ML estimates for real and hypothetical materials:

BaZrP2O8 [C2/m] by ML-r2SCAN meta-GGA -> mean electron mass 1.79 electron masses
stack with a mixed oxide of barium (75%) and ytterbium (25%) between amorphous SiO2 and amorphous HfO2 by ML-r2SCAN meta-GGA (remark: a learned potential made the glass; this method failed a lab check; the HfO2 is largely crystalline) -> threshold shift -1.164 V
film of Y(0001) on LiF(001) (rock salt structure) by ML-r²SCAN+rVV10 with HSE06 band edges -> electron barrier 4.21 eV
film of Ta(110) on Si-terminated La2SiO5(010) (X1 oxyorthosilicate structure) by ML-r²SCAN+rVV10 with HSE06 band edges -> electron barrier 1.71 eV